Estimates, from a fitted model

Columns: ML-estimated thermal conductivity [W/(m K)]; ML-estimated shear modulus [gigapascals]; ML-estimated atomic volume Ω [Å³ per atom]
Al2InSb3 | 7.3 27.3 30.5
Ti(GeO2)2 (P42/mbc) | 2.4 31.8 13.77
Yb2Pd7P4 | 11 44.0 15.61
Ba3Sm2B4O12 | 1.9 36.5 13.73
RbYO0.16S1.84 | 2.2 29.7 26.3
EuCe2Te4 | 0.8 22.6 33.6
CdSb2Sr2 | 1.0 21.4 33.1
ZnHfSb2 | 13 35.3 24.1